Surrogate-model predictions

- Fm-3m ScAs(100) on Pnnm CaCl2(110): surrogate r2SCAN+rVV10 (remark: this method failed a lab check: work of separation) work of separation 0.5 J/m²
- P4/mbm YB4(110) on P63/mmc Mg(10-10): surrogate r2SCAN+rVV10 work of separation 2.3 J/m²
- Pm-3m NbIr3(100) on Fm-3m LaSe(100): surrogate r2SCAN+rVV10 work of separation 2.8 J/m²
- I4/mcm Mo5Si3(110) on Pm-3m TbHg(100): surrogate r2SCAN+rVV10 work of separation 3.3 J/m²
- Im-3m Nb(100) on Cmc21 ZrGeTe4(010): surrogate r2SCAN+rVV10 (remark: this method failed a lab check: work of separation) work of separation 2.6 J/m²
- P63mc GaN(11-20) on R-3c Fe2O3(01-12): surrogate r2SCAN+rVV10 work of separation 2.8 J/m²
- P6_3mc ZnO(0001)A on Pmc2_1 InGaN2(010) [wurtzite (10-10)]: surrogate r2SCAN+rVV10 work of separation 2.5 J/m²
- Pm-3m ThTe(110) on Pm-3m NbRh3(111): surrogate r2SCAN+rVV10 work of separation 3.1 J/m²
- Fm-3m Cu(110) on Pm-3n Nb3Sn(100): surrogate r2SCAN+rVV10 work of separation 3.5 J/m²
- Al(111)/Nb2O5(100) (B-type pentoxide type) stack: surrogate r2SCAN+rVV10 (remark: this method failed a lab check: a work of adhesion's change between two substrates) work of separation 1.2 J/m²
- Pnma HfSi(001) on P6_3mc ZnS(0001)A: surrogate r2SCAN+rVV10 (remark: this method failed a lab check: work of separation) work of separation 1.4 J/m²
- Im-3m Mo(100) on Fd-3m LaRh2(110): surrogate r2SCAN+rVV10 work of separation 4.2 J/m²
- I41/amd Sn(110) on I4/mcm Ta2Ni(110): surrogate r2SCAN+rVV10 work of separation 3.3 J/m²
- P4/mmm NbRu(110) on Fm-3m ZrC(100): surrogate r2SCAN+rVV10 work of separation 3.6 J/m²
- P-3m1 HfTe2(0001) on P6/mmm SrPd5(0001): surrogate r2SCAN+rVV10 work of separation 1.4 J/m²
- Fd-3m YIr2(110) on P6_3/mmc Ti2AlN(0001): surrogate r2SCAN+rVV10 work of separation 5.1 J/m²
- Fm-3m YH2(111) on Fm-3m CoSi2(111): surrogate r2SCAN+rVV10 work of separation 2.7 J/m²
- Fm-3m Al(100) on Pm-3m ThRh3(100): surrogate r2SCAN+rVV10 work of separation 6.4 J/m²
- P63/mmc CuS(0001) on Pnma Ir2Si(001): surrogate r2SCAN+rVV10 work of separation 2.2 J/m²
- Pb(001) on SiC(11−20) (4H structure): surrogate r2SCAN+rVV10 (remark: this method failed its lab check) work of separation 1.3 J/m²
- Pm-3m MgAg(100) on P6_3/mmc Pt2Si3(0001): surrogate r2SCAN+rVV10 work of separation 2.5 J/m²
- Pnma Ni3B(001) on P6/mmm ThIr5(10-10): surrogate r2SCAN+rVV10 work of separation 4.6 J/m²
- Pm-3m Fe4N(110) on F-43m BAs(110): surrogate r2SCAN+rVV10 (remark: this method failed a lab check: work of separation) work of separation 2.5 J/m²
- F-43m BP(110) on I4mm BaSrTi2O6(100) [perovskite (110)]: surrogate r2SCAN+rVV10 work of separation 1.7 J/m²
- P63/mmc Ti2GaC(0001) on Pm-3n V3Ge(100): surrogate r2SCAN+rVV10 work of separation 4.2 J/m²
- P212121 Ag2GeO3(001) on P63/m PrBr3(11-20): surrogate r2SCAN+rVV10 work of separation 0.7 J/m²
- Ia-3 Tm2O3(110) on P63/mmc WSe2(0001): surrogate r2SCAN+rVV10 work of separation 0.4 J/m²
- Cmmm Ta5B6(010) on Fm-3m Ni(100): surrogate r2SCAN+rVV10 work of separation 5.7 J/m²
- P42/mnm TaO2(100) on Fd-3m Co3O4(111): surrogate r2SCAN+rVV10 (remark: this method failed a lab check: work of separation) work of separation 1.2 J/m²
- Fm-3m ZrN(100) on Cmcm YSi(010): surrogate r2SCAN+rVV10 work of separation 1.4 J/m²
- P4_2/mnm MoO2(100) on Pm-3m Ni3Si(110): surrogate r2SCAN+rVV10 work of separation 2.2 J/m²
- Fm-3m Mg2Ge(111) on Cmcm La3TaO7(110): surrogate r2SCAN+rVV10 work of separation 1.2 J/m²